According to ML-r2SCAN meta-GGA, Ga on InP(001) has an interface energy of 0.39 J/m².
At the ML-HSE06 hybrid DFT level, HgPdTeO6 (P-31c) shows an estimated band gap of 2.48 eV.
At the ML-r2SCAN meta-GGA level, amorphous SiO₂/HfO₂ with a dipole layer of In oxide (10.9×10¹⁴ cations/cm²) (remark: a learned potential made the glass; this method failed a lab check; the HfO2 is largely crystalline) shows a threshold shift of -0.168 V.
At the ML-r2SCAN meta-GGA level, Ba3Ra3In8O18 (C2/c) shows a shear modulus of 35.4 GPa.
According to ML-r2SCAN+rVV10 on a learned potential's paths, In diffusion via vacancies in Mg₃In₂Se₆ (R3) (ion charge: 2, path: the easiest) has a migration barrier of 0.90 eV.
According to an ML model of the study of adsorption in HSE06+D4 (starting from r2SCAN's structures), the (130) facet of Ti₆Mn₅Fe (Immm) has an adsorption energy of Cl by HSE06+D4 of -2.70 eV.
According to ML-r2SCAN+rVV10, trigonal CaCd₂P₂(101̄1) covered by cubic Mo(110) (remark: this method failed a lab check) has a work of separation of 1.99 J/m².
According to ML-r2SCAN+rVV10, AgSiSe glass (atomic ratio Ag:Si:Se = 31:23:46) (remark: a learned potential made the glass) has a Young's modulus of 33.4 GPa.
According to ML-r2SCAN meta-GGA, NiCr2GeO6 (R3) (at 300 K) has an isotopically pure lattice thermal conductivity of 24.5 W/(m K).
At the ML-r2SCAN with HSE06's shift level, La₃₂.₄Lu₄.₇Si₂.₄O₆₀.₅ glass (remark: a learned potential made the glass; this method failed a lab check) shows an estimated Tauc gap of 4.98 eV.
At the ML-HSE06 hybrid DFT level, KCaBiF6 (Cmcm) shows an electronic permittivity of 2.38.
At the ML-r2SCAN with HSE06 band edges level, C on the F site (C_F) in kukharenkoite-(La) (Ba₂La(CO₃)₃F) (remark: further charges may be stable) shows a transition level above valence band (+1/0) of 2.46 eV.
According to ML-r2SCAN+U, V2Cr2SnF12 (P-1) has a static permittivity of 10.2.
At the ML-r2SCAN meta-GGA level, a neutral V vacancy in V2Au5Sb (Pbam) (V-rich) shows a defect formation energy of 0.88 eV.
According to ML-r2SCAN+U, Cu4SiS6 (I-42d) has a shear modulus of 20.6 GPa.
According to ML-HSE06 hybrid DFT, Li at the Ca position (Li_Ca) in α-calcium silicon nitride (remark: further charges may be stable) has a transition level above valence band (0/-1) of 0.34 eV.
According to ML-r2SCAN+rVV10 with HSE06 band edges, Zn vacancy in C14H16N2O6Zn (P21/c) (remark: further charges may be stable) has a transition level above valence band (+1/0) of 0.85 eV.
According to ML-r2SCAN meta-GGA, LaSb₃Se₆ (P2₁/m) has an energy of formation of -0.78 eV/atom.
According to ML-r2SCAN meta-GGA, the (110) facet of Co₂MnS₄ (P4₁22) has a surface energy of 0.67 J/m2.
According to ML-r2SCAN+rVV10, SbTeS glass (atomic ratio Sb:Te:S = 21:11:68) (remark: a learned potential made the glass) has a Young's modulus of 17.2 GPa.
According to ML-r2SCAN meta-GGA, the (001) facet of Ta₁₁Co₃Au₂N₁₃ (Cm) has a surface energy of 1.27 J/m2.
According to ML-HSE06 hybrid DFT, Ag₂CdGeTe₃Se (Cm) has an estimated band gap of 0.64 eV.
At the ML-r2SCAN meta-GGA level, YMg₂Co₉ (R3̄m) shows an energy of formation of -0.02 eV/atom.
According to ML-r2SCAN with HSE06's shift, Zn₃₁Ti₁₂.₇O₅₆.₃ glass (remark: a learned potential made the glass; this method failed a lab check) has an estimated Tauc gap of 3.72 eV.